At the ML-r2SCAN level, the TiAl₃/AlN(0001̄) contact shows an energy per unit interface area of 1.8 J/m^2.
At the ML-r2SCAN level, a Hf₃GaC₂(0001) slab (P6₃/mmc, no. 194) shows a surface energy γ of 2.2 J/m^2.
According to ML-r2SCAN+rVV10, Cs₂ZnBe₁₁NiHf₁₂Te₁₂ (I4/mmm, no. 139) has a shear modulus of elasticity of 29 GPa.
At the ML-r2SCAN+rVV10 level, BaLa2CdSe5 (I4/mcm) shows a shear modulus of elasticity of 27 GPa.
According to ML-r2SCAN, LiC₆H₄O₃N·H₂O (P2₁/c, no. 14) has a shear modulus of elasticity of 9 GPa.
According to ML-r2SCAN, SrGa2 (P6/mmm) has a bulk elastic modulus of 47 GPa.
At the ML-r2SCAN+rVV10 level, a neutral Te vacancy in InTe (P-6m2) (Te-rich) shows a formation energy E_f of 2.3 eV.
At the ML-r2SCAN level, a dilute Cu solute in Sn (I4/mmm) shows a solution energy E_sol (elemental solute reference) of 0.8 eV.
At the ML-HSE06+SOC level, Al0.125Ga0.875As0.375P0.625/In0.25Al0.75As0.375P0.625 on GaAs(001) (remark: this method failed a lab check) shows a ΔEv (first layer relative to the second layer) of 0.4 eV.
At the ML-HSE06 level, Y3SeGe7 (C2221) shows an estimated electronic band gap of 0.0 eV.
According to ML-r2SCAN, HoIrS₃ (I4mm, no. 107) (remark: 4f levels left out) has an estimated electronic band gap of 0.6 eV.
At the ML-RPBE level, the (100) surface of CoSi (C2/m) shows a ΔE_ads(CO) at the RPBE level of -1.5 eV.
At the ML-HSE06 level, K₂CaP₄O₁₂ (I4̄, no. 82) shows an estimated electronic band gap of 7.7 eV.
At the ML-r2SCAN+rVV10 level, Ba₆Pd₂Ga (Fmmm, no. 69) shows an estimated electronic band gap of 0.0 eV.
According to ML-r2SCAN+rVV10, a La(OH)₃(101̄0) slab (P6₃/m, no. 176) has an ionization energy of 5.9 eV.
According to ML-revTPSS, In₁₂Sn₁₇ (P6/mmm, no. 191) has an E_f of 0.1 eV per atom.